Estimates from a network trained on simulations for real and hypothetical materials (not first-principles results)

We ran ML-DFT-r2SCAN on NdNi2Pd2 (I4/mmm, tetragonal) and found that its electron-phonon resistivity at 300 K is 15.9 μΩ·cm. We ran ML-DFT-PBEsol on CaCu2Si2(101) (I4/mmm, tetragonal) and found that its WF is 2.85 eV.